Estimates for ideal, clean interfaces

crystal	theory	remark	ideal work of separation [J m-2]
Nb3B2(110) (P4/mbm)/TaMoN(001) (P4/nmm)	ML-r2SCAN+rVV10	-	3.1
HfO2(10-1) (P2_1/c)/Sr3SiO5(100) (P4/ncc)	ML-r2SCAN+rVV10	-	2
LiBr(100) (Fm-3m)/Sm2O2S(01-11) (P-3m1)	ML-r2SCAN+rVV10	-	0.6
Im-3m Cr(110) on Fm-3m Pd(111)	ML-r2SCAN+rVV10	-	5.2
YZn(110) (Pm-3m)/SrCu2O2(100) (I4_1/amd)	ML-r2SCAN+rVV10	this method failed a lab check: work of separation	2
Cmcm ScSi(111) on Pm-3m LuMg(110)	ML-r2SCAN+rVV10	-	2.1
PtCoO2(0001) (R-3m)/ZnTiO3(10-14) (R-3)	ML-r2SCAN+rVV10	this method failed a lab check: work of separation	2.6
LiZnN(110) (F-43m)/SnSe2(0001) (P-3m1)	ML-r2SCAN+rVV10	-	0.6
InTe(100) (Fm-3m)/RbH(110) (Fm-3m)	ML-r2SCAN+rVV10	this method failed a lab check: work of separation	0.5
Ga2O3(01-12) (R-3c)/Ba2ZrO4(110) (I4/mmm)	ML-r2SCAN+rVV10	-	1.7
CdSe(10-10) (P6_3mc)/BeSe(111)A (F-43m)	ML-r2SCAN+rVV10	-	0.6
P63/mmc V2AlC(0001) on R-3 SbI3(0001)	ML-r2SCAN+rVV10	this method failed a lab check: work of separation	1.8